Estimates for ideal, clean interfaces

crystal; method; remark; work of separation [J/m²]
film of I4/mmm Ca₄As₂O(001) on P4/mmm TlAlF₄(001); estimated r²SCAN+rVV10; -; 0.5
film of Fm3̄m PtSn₂(110) on P6₃/mmc Dy(0001); estimated r²SCAN+rVV10; -; 2.6
NaTaO₃(001)–Au(111) interface; estimated r²SCAN+rVV10; this method failed a lab check: a work of adhesion's change between two substrates; 0.6
film of Fm3̄m YB₁₂(100) on Fm3̄m HfN(100); estimated r²SCAN+rVV10; -; 3.1
film of F4̄3m AgI(110) on I4/mmm Ca₄Sb₂O(001); estimated r²SCAN+rVV10; -; 0.6
film of Im3̄m W(111) on Cmcm CaSO₄(001); estimated r²SCAN+rVV10; this method failed a lab check: work of separation; 0.6
film of Fm3̄m Co₂FeAl(111) on Pnma SnS(100); estimated r²SCAN+rVV10; this method failed a lab check: work of separation; 1.8
Fdd2 Y3Ge5(011) on P63/mmc Zr(10-11); estimated r²SCAN+rVV10; -; 3.1